Predictions of a model fitted to DFT for known or invented materials (not simulated directly)

ML-DFT (r2SCAN) run on HfNb2Mo (F-43m, No. 216) finished: ωp = 7.28 eV
ML-DFT (r2SCAN) run on Ce7CuSi3Sb14Pd7 (P-3m1, No. 164) finished: ωp = 2.18 eV